# Predictions of a model fitted to DFT (not first-principles results)

* amorphous La2O3/GaN interface: ML-r²SCAN with hybrid band edges (remark: a learned potential made the glass; this method failed a lab check) conduction-edge offset (La2O3 relative to GaN) 1.66 eV
* amorphous Si0.8Ba0.2O1.4/1L-MoSe2 interface: ML-r²SCAN with hybrid band edges (remark: a learned potential made the glass; this method failed a lab check) conduction-edge offset (Si0.8Ba0.2O1.4 relative to MoSe2) 2.60 eV
* amorphous HfZnO3/4H-SiC interface: ML-r²SCAN with hybrid band edges (remark: a learned potential made the glass; this method failed a lab check) conduction-edge offset (HfZnO3 relative to 4H-SiC) -0.15 eV
* amorphous TaO1.52N0.65/1L-MoSe2 interface: ML-r²SCAN with hybrid band edges (remark: a learned potential made the glass; this method failed a lab check) conduction-edge offset (Ta1O1.52N0.65 relative to MoSe2) 0.30 eV